Estimates, from a fitted model

For each compound: ML-estimated band-gap energy [electron-volts]; ML-estimated Young's modulus [GPa]; ML-estimated highest phonon frequency [cm⁻¹]; ML-estimated Debye temperature [K]
FeGa2Cr3S8 (iron gallium chromium sulfide): 1.0 90 418 349
La20Mo12Br4Se63: 1.1 57 310 211
CaBaCdP2 (calcium barium cadmium phosphide): 1.7 76 276 284
RbLiSeO4: 5.4 35 945 273
CrGeS3: 1.4 62 439 293
KCu0.75Na0.25Se: 1.9 34 249 216
Cs2HfAg2S4 (cesium hafnium silver sulfide): 2.9 35 369 174
Na1.96Zn3Ag0.04Ge2S8: 3.1 45 428 274
Li6S5PF: 3.9 48 651 383
Cs3Ba4I3O9F5: 4.2 39 760 193
NaCl0.04F0.96: 10.4 69 273 474
BaTb2Se4 (barium terbium selenide): 2.1 71 201 222
Ba2YTl5O6 (barium yttrium thallium oxide): 2.3 47 507 175
Ba0.8Sr0.2Ga2Se4 (barium strontium gallium selenide): 3.0 47 296 207
Sr0.5Ta0.96Bi0.04O3 (strontium tantalum bismuth oxide): 3.6 200 916 423
BaYCuSe3: 2.0 68 201 230